Approximate values from a learned model for known or invented materials (not simulated directly).

ML-r2SCAN meta-GGA gives TbPS4 in I41/acd (at 300 K) a median MFP of heat-carrying phonons of 62 nm.
ML-r2SCAN+rVV10 predicts that monoclinic Al8As5Ca2S5SbSe3 in P2_1, #4 has a phonon contribution to the Helmholtz free energy (T = 600 K) of -123 meV atom⁻¹.